Machine-learning estimates, not calculations

Crystal, Space group, System, Functional, Result
theta-aluminum oxide, -, defect pair of a fluorine interstitial and a calcium-for-aluminum substitution, estimated HSE06, "association energy (Ca_Al[0] + F_i[0] ⇌ (Ca_Al-F_i)[0], isolated defects minus complex) 1.34 eV"
monoclinic hafnia, P2_1/c, defect pair of an iron interstitial and a zirconium-for-hafnium substitution, ML-HSE06, "association energy (Zr_Hf[0] + Fe_i[1-] ⇌ (Zr_Hf-Fe_i)[1-], isolated defects minus complex) 0.23 eV"